Surrogate-model predictions

Rh(111) with a TaGe2(10-11) overlayer
functional: estimated r2SCAN+rVV10
work of separation (WoS): 3.93 J/m^2

Ba2NF(10-14) with a Mg(0001) overlayer
functional: estimated r2SCAN+rVV10
remark: this method failed a lab check: work of separation
work of separation (WoS): 0.75 J/m^2

Be(0001) with a Zr5Te6(10-10) overlayer
functional: estimated r2SCAN+rVV10
work of separation (WoS): 1.29 J/m^2

YScO3(001) with a Zr5Ge3(10-10) overlayer
functional: estimated r2SCAN+rVV10
remark: this method failed a lab check: work of separation
work of separation (WoS): 2.67 J/m^2

TmOI(001) with an Al(100) overlayer
functional: estimated r2SCAN+rVV10
remark: this method failed a lab check: work of separation
work of separation (WoS): 0.3 J/m^2

SrNbO3(010) with a TiSi2(010) [Fddd] overlayer
functional: estimated r2SCAN+rVV10
work of separation (WoS): 1.86 J/m^2

InP(111)A with a NbGe2(0001) overlayer
functional: estimated r2SCAN+rVV10
remark: this method failed a lab check: work of separation
work of separation (WoS): 1.67 J/m^2

Nb3Al2C(100) with a LiPb(10-11) overlayer
functional: estimated r2SCAN+rVV10
work of separation (WoS): 2.13 J/m^2